Compound & Functional & Remark & Work of separation [J/m²] \\
\hline
TaTe4 (100)/6H SiC (10-10) interface, lattice match 3 & ML-r2SCAN+rVV10 & this method failed a lab check & 1.5 \\
Y2C (10-14)/ZrB2 (0001) interface, lattice match 2 & ML-r2SCAN+rVV10 & this method failed a lab check & 4.2 \\
hexagonal La (0001)/MoSe2 (0001) interface & ML-r2SCAN+rVV10 & this method failed a lab check & 1.3 \\
BaH2 (001)/ZnGeN2 (010) interface & ML-r2SCAN+rVV10 & this method failed a lab check & 1.6 \\
CaPtO3 (011)/BeS (110) interface & ML-r2SCAN+rVV10 & this method failed a lab check & 1.5 \\
AuSn4 (010)/rhombohedral Al2O3 (0001) interface & ML-r2SCAN+rVV10 & this method failed a lab check & 0.7 \\
Li3Sb (100)/In4Se3 (010) interface & ML-r2SCAN+rVV10 & this method failed a lab check & 0.7 \\
BaTe3 (001)/ZnSe (100) interface & ML-r2SCAN+rVV10 & this method failed a lab check & 0.9 \\
Co2FeAl (110)/AlSb (110) interface & ML-r2SCAN+rVV10 & this method failed a lab check & 2.2 \\
BeF2 (10-10)/hexagonal GaN (0001)A interface & ML-r2SCAN+rVV10 & this method failed a lab check & 2.0 \\
NaF (100)/Mo3Te4 (10-11) interface & ML-r2SCAN+rVV10 & this method failed a lab check & 0.2 \\
Al (100)/Ca2Sn (100) interface & ML-r2SCAN+rVV10 & this method failed a lab check & 1.2 \\
CeO2 (110)/Ru (10-10) interface, lattice match 4 & ML-r2SCAN+rVV10 & this method failed a lab check & 2.3 \\
IrGe4 (10-10)/Ti2AlC (0001) interface & ML-r2SCAN+rVV10 & this method failed a lab check & 4.0 \\
NaCl (110)/Bi2MoO6 (120) interface, lattice match 2 & ML-r2SCAN+rVV10 & this method failed a lab check & 0.6 \\
P21/c GeS2(001) on Pnnm FeSe2(001) & ML-r2SCAN+rVV10 & this method failed a lab check & 0.4 \\
Pnma BaBr2(001) on P4/nmm NdSF(001) & ML-r2SCAN+rVV10 & this method failed a lab check & 0.4 \\
KZnF3 (110)/CaMg2Bi2 (0001) interface & ML-r2SCAN+rVV10 & this method failed a lab check & 0.8 \\
P-4m2 Ga2AsP(001) [zincblende (100)] on I-42d SiO2(100) & ML-r2SCAN+rVV10 & this method failed a lab check & 1.5 \\
CuAl (11-2)/SrP (10-10) interface & ML-r2SCAN+rVV10 & this method failed a lab check & 1.8 \\
rhombohedral GeTe (11-20)/InGaSb2 (100) [zincblende (110)] interface & ML-r2SCAN+rVV10 & this method failed a lab check & 0.7 \\
Pm-3m Rb3AuO(110) on F-43m AlSb(110) & ML-r2SCAN+rVV10 & this method failed a lab check & 0.4 \\
MgTa2O6 (100)/Ge (110) interface, lattice match 3 & ML-r2SCAN+rVV10 & this method failed a lab check & 0.9 \\
P42/mnm RuO2(100) on P63/mmc Li3As(0001) & ML-r2SCAN+rVV10 & this method failed a lab check & 1.7 \\